Machine-learning estimates, not calculations

## fcc Ni(100) on top of orthorhombic Pd₃Te₂(110)
estimated r2SCAN+rVV10 results
work of separation per unit area: 3.01 J/m²